# Machine-learning estimates (not first-principles results)

According to ML-DFT-r2SCAN, SrRu4In12 [Im-3] has a direction-averaged coefficient of linear thermal expansion (CLTE) at 300 K of 11 ppm/K. According to ML-DFT-r2SCAN, TiGa2 [P6/mmm] has a direction-averaged coefficient of linear thermal expansion (CLTE) at 300 K of 13 ppm/K. According to ML-DFT-r2SCAN, TaB₂ [P6/mmm] has a direction-averaged coefficient of linear thermal expansion (CLTE) at 300 K of 7 ppm/K. According to ML-r2SCAN, quasi-harmonic to first order, La6Pu2Fe3Si2Rh [P63/mmc] has a mean linear thermal expansion coefficient at 300 K from r2SCAN of 11 ppm/K. At the ML-r2SCAN, quasi-harmonic to first order level, V2WC3 [P63/mmc] shows a mean linear thermal expansion coefficient at 300 K from r2SCAN of 5 ppm/K. At the ML-DFT-r2SCAN level, Ti₇NbN₈ [P4₂/n] shows a direction-averaged coefficient of linear thermal expansion (CLTE) at 300 K of 7 ppm/K. At the ML-r2SCAN, quasi-harmonic to first order level, Cu₄AlSi [Cmcm] shows a mean linear thermal expansion coefficient at 300 K from r2SCAN of 16 ppm/K. According to ML-r2SCAN, quasi-harmonic to first order, CaDyGaS₄ [P31c] has a mean linear thermal expansion coefficient at 300 K from r2SCAN of 9 ppm/K. According to ML-r2SCAN, quasi-harmonic to first order, Cr11IrTi12 [P4/mmm] has a mean linear thermal expansion coefficient at 300 K from r2SCAN of 10 ppm/K. At the ML-r2SCAN, quasi-harmonic to first order level, Sr₃Au₄Zn₂ [Amm2] shows a mean linear thermal expansion coefficient at 300 K from r2SCAN of 18 ppm/K. At the ML-r2SCAN, quasi-harmonic to first order level, Sc₂Cr₂Si₃IrAu [I4/mmm] shows a mean linear thermal expansion coefficient at 300 K from r2SCAN of 10 ppm/K. According to ML-r2SCAN, quasi-harmonic to first order, Y₃Ni₄As₄ [Immm] has a mean linear thermal expansion coefficient at 300 K from r2SCAN of 13 ppm/K. At the ML-DFT-r2SCAN level, Mg₂Pd₃In [P-3m1] shows a direction-averaged coefficient of linear thermal expansion (CLTE) at 300 K of 17 ppm/K. According to ML-DFT-r2SCAN, TiGe [Pnma] has a direction-averaged coefficient of linear thermal expansion (CLTE) at 300 K of 10 ppm/K. According to ML-r2SCAN, quasi-harmonic to first order, Ta2O5 [Cmcm] has a mean linear thermal expansion coefficient at 300 K from r2SCAN of 2 ppm/K. According to ML-r2SCAN+rVV10, quasi-harmonic to first order, CaAl₂Se₄ [I-4] has a mean linear thermal expansion coefficient at 300 K from r2SCAN of 11 ppm/K. At the ML-r2SCAN+rVV10, quasi-harmonic to first order level, Rb₂NaInSb₂ [Cmce] shows a mean linear thermal expansion coefficient at 300 K from r2SCAN of 23 ppm/K. At the ML-DFT-r2SCAN level, MgGe₂SeO₂ [P6₃/mcm] shows a direction-averaged coefficient of linear thermal expansion (CLTE) at 300 K of 16 ppm/K. At the ML-DFT-r2SCAN level, Rb₃Fe₃Te₂Se₄ [C222] shows a direction-averaged coefficient of linear thermal expansion (CLTE) at 300 K of 22 ppm/K. At the ML-r2SCAN, quasi-harmonic to first order level, La₂Er₂Co₇Pt₇ [R-3m] shows a mean linear thermal expansion coefficient at 300 K from r2SCAN of 11 ppm/K. At the ML-r2SCAN, quasi-harmonic to first order level, Mg₁₈Co₇N [C2/m] shows a mean linear thermal expansion coefficient at 300 K from r2SCAN of 16 ppm/K. According to ML-DFT-r2SCAN, CaCo₂B₆ [Immm] has a direction-averaged coefficient of linear thermal expansion (CLTE) at 300 K of 7 ppm/K. At the ML-r2SCAN, quasi-harmonic to first order level, MnV₁₁N₆H₂ [Imm2] shows a mean linear thermal expansion coefficient at 300 K from r2SCAN of 7 ppm/K. According to ML-r2SCAN+rVV10, quasi-harmonic to first order, LiCuIrO₄ [Imma] has a mean linear thermal expansion coefficient at 300 K from r2SCAN of 9 ppm/K. At the ML-DFT-r2SCAN level, AuZn₆Ga₁₂ [R-3] shows a direction-averaged coefficient of linear thermal expansion (CLTE) at 300 K of 20 ppm/K. According to ML-r2SCAN, quasi-harmonic to first order, CuMgP₄O₁₂ [P6₃/mcm] has a mean linear thermal expansion coefficient at 300 K from r2SCAN of 6 ppm/K. At the ML-r2SCAN, quasi-harmonic to first order level, Ge₃Sb₄ [P31c] shows a mean linear thermal expansion coefficient at 300 K from r2SCAN of 10 ppm/K. At the ML-r2SCAN, quasi-harmonic to first order level, Al₃Cu₂Si₃ [Pmn2₁] shows a mean linear thermal expansion coefficient at 300 K from r2SCAN of 12 ppm/K. At the ML-r2SCAN, quasi-harmonic to first order level, A15 Cr₃Os shows a mean linear thermal expansion coefficient at 300 K from r2SCAN of 8 ppm/K. At the ML-r2SCAN, quasi-harmonic to first order level, Ti3C2 [P63/mmc] shows a mean linear thermal expansion coefficient at 300 K from r2SCAN of 5 ppm/K. At the ML-r2SCAN+rVV10 level, B₂₄As₃P [R3m] shows a direction-averaged coefficient of linear thermal expansion (CLTE) at 300 K of 3 ppm/K. According to ML-DFT-r2SCAN, NiAu₃ [Pm-3m] has a direction-averaged coefficient of linear thermal expansion (CLTE) at 300 K of 16 ppm/K.